Calculated results with some random noise added

compound; space group; system; functional; remark; result
4H-CSi; P63mc, No. 186; phosphorus-for-carbon substitution complexed with a gallium-for-silicon substitution (PC–GaSi); approximate DFT-HSE06; -; E_b for Ga_Si′ + P_C^{•} -> (Ga_Si-P_C)^{×} (energy cost of separating the pair) 0.5 eV
monoclinic ZrO2; P21/c; Cl on O's site next to N on O's site; approximate DFT-HSE06; -; E_b for neutral defects (energy cost of separating the pair) 3.75 eV
sapphire (Al2O3); -; nitrogen-for-oxygen substitution complexed with a carbon-for-aluminum substitution (NO–CAl); approximate DFT-HSE06; "C_Al–N_O(-4) has rearranged away from the named sites; C_Al–N_O(-4) may not be converged; the host may rearrange around C_Al–N_O(-4); the host may rearrange around C_Al(-3)"; E_b for C_Al′′′ + N_O′ -> (C_Al-N_O)′′′′ (energy cost of separating the pair) -0.26 eV
baddeleyite-type HfO2; -; yttrium-for-hafnium substitution complexed with a barium-for-hafnium substitution (YHf–BaHf); approximate DFT-HSE06; "Ba_Hf–Y_Hf(0) has rearranged away from the named sites; the host may rearrange around Ba_Hf–Y_Hf(0); Ba_Hf–Y_Hf(-1) has rearranged away from the named sites; the host may rearrange around Ba_Hf–Y_Hf(-1)"; E(0/−) - E_VBM 0.82 eV
alpha-quartz SiO2; P3221; Mg on Si's site next to interstitial H; approximate DFT-HSE06; "Mg_Si–H_i(-3) is lower with its parts further apart; the host may rearrange around Mg_Si–H_i(-3); Mg_Si–H_i(-3) may not be converged"; E_b for Mg_Si′′ + H_i′ -> (Mg_Si-H_i)′′′ (energy cost of separating the pair) -1.2 eV
wurtzite AlN; P63mc; Ge on Al's site next to a vacancy of Al; approximate DFT-HSE06; v_Al can rearrange into a lower defect; E_b for Ge_Al^{•} + V_Al′′ -> (Ge_Al-V_Al)′ (energy cost of separating the pair) 1.23 eV
Si; -; substitutional nitrogen complexed with substitutional indium (NSi–InSi); approximate DFT-HSE06; at or just beyond a band edge in HSE06; E(0/−) - E_VBM 1.31 eV
wurtzite GaN; P63mc; Mn on Ga's site next to interstitial Li; approximate DFT-HSE06; -; E_CBM - E(2+/+) 3.01 eV